Surrogate-model predictions

As1 B1 (F-43m, #216), diffusion of interstitial Sb, zinc-blende, neutral charge state / estimated r²SCAN / migration barrier 1.5 eV
Al1 As1 (F-43m, #216), diffusion of interstitial Au, zinc-blende, 1- charge state / estimated HSE06 / migration barrier 0.74 eV
O2 Zr1 (P21/c, #14), vacancy-mediated Si diffusion on the O sublattice, monoclinic, 2+ charge state / ML-estimated HSE06 / migration barrier 2.54 eV
Ge1 O2 (P3121, #152), diffusion of interstitial Mn, α-quartz, 1+ charge state / surrogate HSE06 / migration barrier 0.45 eV
As1 Ga1 (F-43m, #216), diffusion of interstitial Cu, zinc-blende, 2+ charge state / ML-r²SCAN / migration barrier 0.35 eV
Hf1 O2 (P21/c, #14), diffusion of interstitial Si, monoclinic, neutral charge state / ML-estimated r²SCAN / migration barrier 2.31 eV
Al5 O12 Y3 (Ia-3d, #230), diffusion of interstitial C, garnet, 2+ charge state / ML-estimated r²SCAN / migration barrier 1.39 eV
Hf1 O4 Zr1 (Pc, #7), diffusion of interstitial Ca, ordered ferroelectric, 2+ charge state / ML-HSE06 / migration barrier 2.09 eV
La2 O3 (P-3m1, #164), vacancy-mediated Ta diffusion on the La sublattice, hexagonal, 1- charge state / ML-predicted r²SCAN / migration barrier 1.93 eV
O3 Sc2 (Ia-3, #206), vacancy-mediated B diffusion on the Sc sublattice, bixbyite, 3- charge state / estimated HSE06 / migration barrier 2.08 eV
Li1 O3 Ta1 (R3c, #161), diffusion of interstitial B, rhombohedral, 1- charge state / surrogate HSE06 / migration barrier 1.33 eV
C1 Si1 (F-43m, #216), diffusion of interstitial In, 3C, 3+ charge state / ML-predicted HSE06 / migration barrier 3.09 eV
O1 Zn1 (P63mc, #186), diffusion of interstitial Ti, wurtzite, 2+ charge state / ML-estimated HSE06 / migration barrier 1.23 eV
In2O3 (Ia-3), Sn migration by the interstitial mechanism, bixbyite, charge +2 / surrogate HSE06 / migration barrier 1.37 eV
BeO (P63mc), F migration by the vacancy mechanism, wurtzite, on O's site, paired with a vacancy of O, charge +3 / estimated r²SCAN / migration barrier 1.87 eV
ZnSe (F-43m), In migration by the vacancy mechanism, zinc-blende, on Zn's site, paired with a vacancy of Zn, charge -1 / surrogate r²SCAN / migration barrier 1.52 eV
Al1 N1 (P63mc, #186), diffusion of interstitial Ru, wurtzite, 3+ charge state / surrogate r²SCAN / migration barrier 2.45 eV
S2 W1 (P63/mmc, #194), diffusion of interstitial vanadium, bulk 2H, 2+ charge state / ML-predicted r²SCAN / migration barrier 1.4 eV
As2 Ga1 In1 (P-4m2, #115), diffusion of interstitial Y, ordered zinc-blende, 3+ charge state / ML-estimated r²SCAN / migration barrier 1.29 eV
InP (F-43m), Cu migration by the interstitial mechanism, zinc-blende, charge +2 / ML-r²SCAN / migration barrier 0.76 eV
SnO2 (P42/mnm), Y migration by the vacancy mechanism, rutile, on Sn's site, paired with a vacancy of Sn, charge -5 / surrogate HSE06 / migration barrier 2.74 eV
Al2 O3 (R-3c, #167), vacancy-mediated Ni diffusion on the Al sublattice, corundum, 4- charge state / surrogate r²SCAN / migration barrier 2.29 eV
Si (Fd-3m, #227), diffusion of interstitial In, diamond-cubic, 1- charge state / ML-r²SCAN / migration barrier 1.12 eV
SiGe (F-43m), O migration by the interstitial mechanism, ordered zinc-blende, charge -2 / estimated r²SCAN / migration barrier 1.71 eV